Mn2Zn2Ge5O15 (Cm) was studied in ML-DFT-HSE06, where its estimated band gap equals 3.08 eV. NiTi6N4 (I4/mmm) was studied in ML-DFT-HSE06, where its estimated band gap equals 0.00 eV. CaZrO3 (R3c) was studied in ML-DD-r²SCANH, where its estimated band gap equals 7.19 eV. YSc2P3 (P-3m1) was studied in ML-DFT-HSE06, where its estimated band gap equals 0.00 eV. K10PoBi2As (P1) was studied in ML-DFT-HSE06, where its estimated band gap equals 0.41 eV. Within ML-DFT-HSE06, HoBe2(CO3)2(OH) (P-1) (remark: 4f levels left out) is found to have an estimated band gap of 6.61 eV. Within ML-DD-r²SCANH with spin-orbit coupling, Zn3V2O8 (R-3m) is found to have an estimated band gap of 5.27 eV. Within ML-DFT-HSE06, Cu2Ge(NaO4)3 (R-3c) is found to have an estimated band gap of 0.00 eV.